* cubic SrS (Pm-3m, cubic), (100) facet: ML-r²SCAN+rVV10 surface energy per unit area 0.74 J/m2
* rhombohedral C (R-3m, rhombohedral), dilute-limit Zr incorporation: ML-r²SCAN+rVV10 dissolution energy from the elemental solute 4.76 eV
* monoclinic LiNa5Cl6 (C2/m, monoclinic): ML-r²SCAN hole mass 3.08 m₀
* tetragonal Ru2Zr8N5 (P4/nmm, tetragonal): ML-r²SCAN estimated band gap 0.00 eV
* HfSe3(001) [P21/m]/Mg2GeO4(110) [Fd-3m]: ML-r²SCAN+rVV10 (remark: this method failed a lab check) work of separation 0.35 J/m2
* orthorhombic C7F7TlO6S (I212121, orthorhombic): ML-HSE estimated band gap 5.32 eV
* hexagonal VTl3O4 (P63, hexagonal), (10-10) facet: ML-RPBE energy of sulfur adsorption with the revised Perdew–Burke–Ernzerhof (RPBE) functional 0.85 eV
* monoclinic ScAgSrSe3 (P21/m, monoclinic): ML-r²SCAN electronic dielectric constant 7.27
* SrMg3Fe12Pt3 (P-31m): ML-r²SCAN bulk modulus 111 GPa
* ZrBe2 (I41/amd): ML-r²SCAN formation enthalpy -0.17 eV atom⁻¹
* Au3In on Ga2AsP(110): ML-r²SCAN interfacial energy σ 0.54 J/m2
* Ir(111) on Ga2O3(01−12) (corundum type): ML-r²SCAN+rVV10 with HSE06 band edges Schottky barrier to the conduction band 1.70 eV
* VB2 on CdSe(000-1): ML-r²SCAN interfacial energy σ 1.38 J/m2
* orthorhombic Ce2LiCsS4 (Cmcm, orthorhombic), (010) facet, from the bulk band edges: ML-r²SCAN+rVV10 ionization potential (IP) 2.18 eV
* 2L-NaAlI4O12: ML-r²SCAN+rVV10 (remark: this method failed a lab check) work of separation 0.731 J/m2
* trigonal Zr8C7Te2 (P-3m1, trigonal), point defect Va(Zr) (q = 0), Zr-rich limit: ML-r²SCAN formation energy E_f 5.86 eV
* monoclinic NdBa2SbO6 (P21, monoclinic), (10-2) facet, from the bulk band edges: ML-r²SCAN (remark: 4f levels left out) ionization potential (IP) 4.54 eV
* tetragonal ZnPtNiMn (I-4m2, tetragonal): ML-r²SCAN bare plasma frequency ω_pl 3.90 eV
* amorphous Si-Ta-Mg-O (cation ratio Si:Ta:Mg = 45:44:11): ML-r²SCAN (remark: a learned potential made the glass) estimated electronic gap counting tail states 3.83 eV
* AlSb (P63mc), Be on Al's site: ML-r²SCAN+rVV10 with HSE06 band edges (remark: further charges may be stable) (-/0) CTL above the VBM 0.03 eV
* Zr6FeAl2 on ZnSe(001): ML-r²SCAN with HSE06 band edges (remark: this method failed a lab check) Schottky barrier to the conduction band 0.83 eV
* trigonal MnCoTi (P-3m1, trigonal): ML-r²SCAN formation enthalpy -0.23 eV atom⁻¹
* orthorhombic CuBa (Pnma, orthorhombic), (102) facet: ML-r²SCAN E_vac − E_F 2.26 eV
* orthorhombic In2SrSe4 (Pnma, orthorhombic): ML-r²SCAN+rVV10 m_e* 0.28 m₀
* monoclinic Cr2Tl2HfY2S9 (C2/m, monoclinic): ML-HSE estimated band gap 1.12 eV
* trigonal Al8Ti6GeO26 (P-3, trigonal): ML-r²SCAN electronic part of the relative permittivity at the r²SCAN level 4.61
* Fr9Cs3Ra2F16 (I4/mmm): ML-HSE estimated band gap 5.99 eV
* amorphous Si25.5La11.4O53N10.1: ML-HSE (remark: a learned potential made the glass) estimated electronic gap counting tail states 4.76 eV
* tetragonal Nb7SbSi8O32 (I-42m, tetragonal): ML-r²SCAN estimated band gap 0.67 eV
* NbV6W5 (Immm), W migration by the vacancy mechanism, path: the easiest: ML-r²SCAN on a learned potential's paths migration energy 2.01 eV
* orthorhombic SnTi5V2 (Pbam, orthorhombic): ML-r²SCAN formation enthalpy -0.10 eV atom⁻¹
* 4H-SiC channel with a Ge0.9La0.1O1.42N0.35 dielectric: ML-r²SCAN with hybrid band edges (remark: a learned potential made the glass; this method failed a lab check) conduction band offset (Ge0.9La0.1O1.42N0.35 relative to 4H-SiC) -0.13 eV